TaOI$_{3}$ [P$\bar{4}$2$_{1}$m, tetragonal], at T = 300 K; ML-r2SCAN+rVV10; median speed of heat-carrying phonons 2.62 km/s
Sr$_{4}$Ca$_{2}$Nb$_{6}$Ni$_{3}$O$_{24}$ [I222, orthorhombic], at T = 300 K; ML-r2SCAN+U; median speed of heat-carrying phonons 3.18 km/s
SbAs$_{3}$O$_{16}$F$_{4}$ [Cmce, orthorhombic], at T = 300 K; ML-r²SCAN; median speed of heat-carrying phonons 2.81 km/s
LiGaO$_{3}$ [Pcca, orthorhombic], at T = 300 K; ML-r²SCAN; median speed of heat-carrying phonons 3.29 km/s